Machine-learning estimates, not calculations

## antiferrodistortive SrTiO3, selenium replacing oxygen neighboring nitrogen replacing oxygen
ML-estimated hybrid DFT (HSE06) results
remark: shallow levels aren't counted
transition level above valence band (+7/+6): 1.06 eV

## α-Al2O3, vanadium at an interstitial site neighboring chlorine replacing oxygen
estimated hybrid DFT (HSE06) results
remark: shallow levels aren't counted
transition level above valence band (+4/+3): 1.96 eV

## baddeleyite-type HfO2, hafnium-on-oxygen antisite neighboring aluminum replacing hafnium
estimated hybrid DFT (HSE06) results
remark: shallow levels aren't counted
transition level above valence band (-1/-2): 5.22 eV

## baddeleyite (ZrO2), tungsten replacing zirconium neighboring barium replacing zirconium
surrogate hybrid DFT (HSE06) results
remark: shallow levels aren't counted
transition level above valence band (+2/0): 1.11 eV

## rhombohedral LaAlO3 [R-3c], As on La's site next to Na on La's site
ML-estimated hybrid DFT (HSE06) results
remark: shallow levels aren't counted
transition level above valence band (0/-2): 2.65 eV

## wurtzite ZnO, silicon replacing oxygen neighboring sodium replacing zinc
ML-hybrid DFT (HSE06) results
remark: shallow levels aren't counted
transition level above valence band (+1/0): 1.66 eV

## zincblende GaAs, arsenic monovacancy neighboring iodine replacing arsenic
ML-estimated hybrid DFT (HSE06) results
remark: shallow levels aren't counted
transition level above valence band (+3/+1): 0.2 eV

## bixbyite In2O3 [Ia-3], vanadium at an interstitial site neighboring nitrogen replacing oxygen
estimated hybrid DFT (HSE06) results
remark: shallow levels aren't counted
transition level above valence band (+4/+2): 0.58 eV

## HfZrO4 [Pc], zirconium monovacancy neighboring lithium replacing zirconium, an ordered alloy
ML-estimated hybrid DFT (HSE06) results
remark: shallow levels aren't counted
transition level above valence band (-5/-7): 2.63 eV

## cubic BAs [F-43m], Sc on B's site next to interstitial Mn
ML-predicted hybrid DFT (HSE06) results
remark: shallow levels aren't counted
transition level above valence band (+1/0): 1.32 eV

## wurtzite GaN [P6_3mc], gallium monovacancy neighboring yttrium replacing gallium
ML-predicted hybrid DFT (HSE06) results
remark: shallow levels aren't counted
transition level above valence band (+1/0): 0.62 eV

## zincblende ZnSe, nickel at an interstitial site neighboring aluminum replacing zinc
estimated hybrid DFT (HSE06) results
remark: shallow levels aren't counted
transition level above valence band (+2/+1): 0.54 eV

## Si-I, substitutional silver atom neighboring a substitutional silver atom
ML-estimated hybrid DFT (HSE06) results
remark: shallow levels aren't counted
transition level above valence band (0/-1): 0.68 eV

## cubic diamond (C), nickel at an interstitial site neighboring a substitutional hafnium atom
ML-estimated hybrid DFT (HSE06) results
remark: shallow levels aren't counted
transition level above valence band (0/-1): 4.21 eV

## 4H-SiC [P63mc], Cl on C's site next to interstitial N
estimated hybrid DFT (HSE06) results
remark: shallow levels aren't counted
transition level above valence band (+1/0): 2.46 eV

## beta-Ga2O3 [C2/m], gallium monovacancy neighboring arsenic replacing oxygen
ML-estimated hybrid DFT (HSE06) results
remark: shallow levels aren't counted
transition level above valence band (+5/+4): 0.9 eV